Surrogate-model predictions

| Compound | Symmetry | Case | Theory | Remark | Result |
|---|---|---|---|---|---|
| YOF | - | mobile interstitial Fe in the 0 charge state, rhombohedral | surrogate r2SCAN | - | diffusion barrier 1.51 eV |
| α-quartz SiO2 | - | Be on Si's site next to N on O's site | estimated HSE06 | shallow levels aren't counted | +2/+1 level, VBM-referenced 1.05 eV |
| cuprite Cu2O | - | extra, interstitial H atom next to a Ni_i interstitial | estimated HSE06 | - | complex binding energy for total charge 0 0.5 eV |
| rutile GeO2 | P42/mnm | complex of F substituting for O and an extra, interstitial Li atom | ML-predicted HSE06 | - | charge-neutral pair binding energy -0.14 eV |
| bixbyite Y2O3 | - | substitutional P on the O sublattice beside Hf substituting for Y | ML-estimated HSE06 | - | binding energy (positive if they attract) (Fermi level at the conduction band's bottom) 0.52 eV |
| ZB InP | - | first-neighbour pair formed by the Nb_In substitutional defect and N at a site normally held by P | ML-HSE06 | shallow levels aren't counted | +1/0 level below the conduction band minimum 0.53 eV |
| diamond | - | Bi atom occupying a C site paired with O at a C site | ML-estimated HSE06 | - | binding energy (attraction positive) for Bi_C(-1) + O_C(0) → Bi_C–O_C(-1) 5.47 eV |
| ferroelectric orthorhombic HfO2 | - | Re on the Hf site paired with the O vacancy | estimated HSE06 | shallow levels aren't counted | -1/-2 level below the conduction band minimum 1.33 eV |